Estimates for ideal, clean interfaces

trigonal CdAs$_{2}$O$_{6}$(10$\bar{1}$0) with a hexagonal NbAu$_{2}$(10$\bar{1}$1) overlayer
functional: surrogate r2SCAN+rVV10
remark: this method failed a lab check: work of separation
work of interfacial separation: 2.7 J m⁻²

cubic ZrMo$_{2}$(111) with a cubic MgAg(111) overlayer
functional: surrogate r2SCAN+rVV10
work of interfacial separation: 3 J m⁻²

rhombohedral Y$_{2}$C(0001) with a tetragonal Ti$_{2}$N(111) overlayer
functional: surrogate r2SCAN+rVV10
work of interfacial separation: 2.5 J m⁻²

tetragonal TiAl$_{3}$(001) with a cubic YbHg(110) overlayer
functional: surrogate r2SCAN+rVV10
work of interfacial separation: 2.3 J m⁻²

face-centered cubic Pt(100) with a TiSi$_{2}$(010) (Cmcm) overlayer
functional: surrogate r2SCAN+rVV10
work of interfacial separation: 5.1 J m⁻²

cubic InSb(110) with a cubic LaNi$_{2}$(111) overlayer
functional: surrogate r2SCAN+rVV10
remark: this method failed a lab check: work of separation
work of interfacial separation: 1.8 J m⁻²

orthorhombic perovskite BaPbO$_{3}$(001) with a rutile-type RuO$_{2}$(100) overlayer
functional: surrogate r2SCAN+rVV10
remark: this method failed a lab check: work of separation
work of interfacial separation: 1.8 J m⁻²

Im-3m Li(110) on P6222 NbGe2(10-11)
functional: surrogate r2SCAN+rVV10
work of interfacial separation: 2 J m⁻²

Pm-3m LaZn(100) on P63mc MgTe(10-10)
functional: surrogate r2SCAN+rVV10
remark: this method failed a lab check: work of separation
work of interfacial separation: 1 J m⁻²

rhombohedral IrF$_{3}$(01$\bar{1}$2) with a monoclinic Ta$_{6}$S(100) overlayer
functional: surrogate r2SCAN+rVV10
remark: this method failed a lab check: work of separation
work of interfacial separation: 3.3 J m⁻²

P63/mmc Ta2AlC(0001) on F-43m GaP(110)
functional: surrogate r2SCAN+rVV10
remark: this method failed a lab check: work of separation
work of interfacial separation: 3.4 J m⁻²

zircon-type ThSiO$_{4}$(100) with a cubic NiAl(110) overlayer
functional: surrogate r2SCAN+rVV10
remark: this method failed a lab check: work of separation
work of interfacial separation: 1 J m⁻²

cubic CoSi$_{2}$(111) with a hexagonal YCu$_{5}$(10$\bar{1}$0) overlayer
functional: surrogate r2SCAN+rVV10
work of interfacial separation: 2.9 J m⁻²

cubic ZrRu(100) with a cubic ThN(100) overlayer
functional: surrogate r2SCAN+rVV10
work of interfacial separation: 3.4 J m⁻²

cubic Ti$_{2}$C(100) with an antifluorite Ir$_{2}$P(100) overlayer
functional: surrogate r2SCAN+rVV10
work of interfacial separation: 5.2 J m⁻²

tetragonal TiSb$_{2}$(112) with a rhombohedral PdCoO$_{2}$(01$\bar{1}$2) overlayer
functional: surrogate r2SCAN+rVV10
work of interfacial separation: 1.9 J m⁻²

orthorhombic CaCl$_{2}$(010) with a cubic Rb$_{2}$Te(111) overlayer
functional: surrogate r2SCAN+rVV10
work of interfacial separation: 0.2 J m⁻²

orthorhombic YF$_{3}$(010) with a cubic TiRu(110) overlayer
functional: surrogate r2SCAN+rVV10
remark: this method failed a lab check: work of separation
work of interfacial separation: 1.2 J m⁻²

P-62m SrAs(10-10) on R-3m NaInSe2(10-14)
functional: surrogate r2SCAN+rVV10
work of interfacial separation: 1 J m⁻²

tetragonal ZnSiAs$_{2}$(110) with a rutile-type RuO$_{2}$(100) overlayer
functional: surrogate r2SCAN+rVV10
remark: this method failed a lab check: work of separation
work of interfacial separation: 1.7 J m⁻²

Fm-3m Pd(110) on Pm-3m Ti3AlC(110)
functional: surrogate r2SCAN+rVV10
work of interfacial separation: 5.3 J m⁻²

P4/mbm Nb3Si2(110) on P-3m1 MgI2(0001)
functional: surrogate r2SCAN+rVV10
remark: this method failed a lab check: work of separation
work of interfacial separation: 0.5 J m⁻²

tetragonal TlInSe$_{2}$(110) with a rhombohedral Bi(01$\bar{1}$2) overlayer
functional: surrogate r2SCAN+rVV10
remark: this method failed a lab check: work of separation
work of interfacial separation: 0.5 J m⁻²

interface between Ca(111) and B-ended Ta$_{2}$B(001) (CuAl2 type)
functional: surrogate r2SCAN+rVV10
remark: this method has passed no lab check, and failed one on pairs that react
work of separation (WoS): 2.5 J m⁻²

cubic Ar(110) with a ζ-Fe2N-type V$_{2}$C(110) overlayer
functional: surrogate r2SCAN+rVV10
remark: this method failed a lab check: work of separation
work of interfacial separation: 0.2 J m⁻²

rhombohedral double perovskite Ba$_{2}$BiSbO$_{6}$(10$\bar{1}$4) with a cubic InAs(110) overlayer
functional: surrogate r2SCAN+rVV10
work of interfacial separation: 0.7 J m⁻²

hexagonal TaB$_{2}$(10$\bar{1}$1) with a TaN(10$\bar{1}$0) (P$\bar{6}$m2) overlayer
functional: surrogate r2SCAN+rVV10
work of interfacial separation: 1.9 J m⁻²

orthorhombic LaInO$_{3}$(110) with a cubic AlAs(110) overlayer
functional: surrogate r2SCAN+rVV10
work of interfacial separation: 1.5 J m⁻²

B2 PrCd(111) with a fcc Cu(110) overlayer
functional: surrogate r2SCAN+rVV10
work of interfacial separation: 2.6 J m⁻²

Fm-3m Ag(111) on R-3 BiI3(01-12)
functional: surrogate r2SCAN+rVV10
remark: this method failed a lab check: work of separation
work of interfacial separation: 0.7 J m⁻²

D03 LaMg$_{3}$(110) with a face-centered cubic Al(110) overlayer
functional: surrogate r2SCAN+rVV10
work of interfacial separation: 1.9 J m⁻²

Im-3m Fe(110) on I4/m Ta4N5(100)
functional: surrogate r2SCAN+rVV10
work of interfacial separation: 3 J m⁻²